HfBiSrTlO₆ (F4̄3m) | ML-HSE06 | predicted least direct gap: 3.32 eV